ML estimates for materials that may not exist.

melt-quenched amorphous Ge₆Sb₂₄Te₇₀ was studied in ML-r2SCAN with HSE06's shift (remark: a learned potential made the glass; this method failed a lab check), where its estimated Tauc gap equals 0.6 eV.
Within ML-r2SCAN with HSE06's shift, melt-quenched amorphous 74.5Al₂O₃·18.2TiO₂·7.3Ta₂O₅ (remark: a learned potential made the glass; this method failed a lab check) is found to have an estimated Tauc gap of 4.4 eV.
Within ML-r2SCAN with HSE06's shift, a-Lu₈₄Ti₁₆ (remark: a learned potential made the glass; this method failed a lab check) is found to have an estimated Tauc gap of 2.4 eV.
melt-quenched amorphous 63.6ZrO₂·15.6Ga₂O₃·20.8WO₃ was studied in ML-r2SCAN with HSE06's shift (remark: a learned potential made the glass; this method failed a lab check), where its estimated Tauc gap equals 4.3 eV.
amorphous Ge48Si4S48 was studied in ML-r2SCAN with HSE06's shift (remark: a learned potential made the glass; this method failed a lab check), where its estimated Tauc gap equals 0.8 eV.
Within ML-r2SCAN with HSE06's shift, melt-quenched amorphous 73.4HfO₂·20.9Ta₂O₅·5.7La₂O₃ (remark: a learned potential made the glass; this method failed a lab check) is found to have an estimated Tauc gap of 5.0 eV.
melt-quenched amorphous Ge₄₂As₂₉Te₂₉ was studied in ML-r2SCAN with HSE06's shift (remark: a learned potential made the glass; this method failed a lab check), where its estimated Tauc gap equals 0.4 eV.
melt-quenched amorphous 58.3Ga₂O₃·33.3SiO₂·8.3K₂O was studied in ML-r2SCAN with HSE06's shift (remark: a learned potential made the glass; this method failed a lab check), where its estimated Tauc gap equals 3.9 eV.